Machine-learning estimates, not calculations

Pm-3m Fe4N(100) on Fm-3m CaO(100) / ML-predicted r2SCAN+rVV10 (remark: this method failed a lab check: work of separation) / work of separation 1.53 J m-2
YRh2(100)/Ni3Sn4(100) / ML-predicted r2SCAN+rVV10 / work of separation 3.78 J m-2
cubic TaN(100)/Rb2S(110) / ML-predicted r2SCAN+rVV10 (remark: this method failed a lab check: work of separation) / work of separation 0.65 J m-2
Y(0001)/Ni2Si(101) / ML-predicted r2SCAN+rVV10 (remark: this method has passed no lab check, and failed one on pairs that react) / work of separation 3.63 J m-2
Pt2B(0001)/WB2(0001) / ML-predicted r2SCAN+rVV10 / work of separation 5.92 J m-2
Mg(0001)/CdCl2(0001) / ML-predicted r2SCAN+rVV10 (remark: this method failed a lab check: work of separation) / work of separation 0.13 J m-2
TiAl(110)/Ir2P(111) / ML-predicted r2SCAN+rVV10 / work of separation 4.17 J m-2
PrMg(100)/ZrRu(100) / ML-predicted r2SCAN+rVV10 / work of separation 3.59 J m-2